Predictions of a model fitted to DFT for real and hypothetical materials (not simulated directly):

Calculations on triclinic YMg₃Sb₆Te₂₁As₉P₂ in #2 with ML-r2SCAN+rVV10 yield an energy of formation of -0.2 eV per atom.

Calculations on the (023) surface of Sc3O4 in Cmcm with ML-DFT (r2SCAN) yield a work function of 3.2 eV.

With ML-r2SCAN+rVV10, we obtain for bilayer Ta2O5 (remark: this method failed a lab check) a work of separation of 0.43 J/m².

Calculations on a neutral v_O center in monoclinic BaPtSiO₅ in #15 (O-rich) with ML-DFT (r2SCAN) yield a defect formation energy of 2.2 eV.

With ML-DFT (r2SCAN), we obtain for BaSr8SnGe4As3 in P-4m2 an energy of formation of -1.0 eV per atom.

Calculations on K3PS4 in Pmn21 with ML-r2SCAN+rVV10 yield a shear modulus of 9 GPa.

Calculations on a (101̄2)-oriented hexagonal ErZrAu₂Ga₂ surface in #187 with ML-DFT (r2SCAN) yield a work function of 3.9 eV.

With ML-r2SCAN+rVV10, we obtain for monoclinic RhTeCl in #12 (at 300 K) an isotopically pure lattice thermal conductivity of 10 W/(m K).

Calculations on rhombohedral ordered Ta₁.₅Nb₁.₅SnS₆ in #148 with ML-DFT (r2SCAN) yield a plasma frequency of 1.9 eV.

Calculations on bilayer PuTe2 with ML-r2SCAN+rVV10 (remark: this method failed a lab check) yield a work of separation of 0.38 J/m².

With ML-DFT (r2SCAN), we obtain for Fe11Sn5 in Pm-3m a shear modulus of 36 GPa.

With ML-HSE06 with spin–orbit coupling, we obtain for Zn₀.₉₃₇₅Cd₀.₀₆₂₅S₀.₆₂₅Te₀.₃₇₅/Al₀.₆₂₅Ga₀.₃₇₅As₀.₅₆₂₅P₀.₄₃₇₅ on GaAs(001) (remark: this method failed a lab check) an electron barrier from the first layer into the second of 0.0 eV.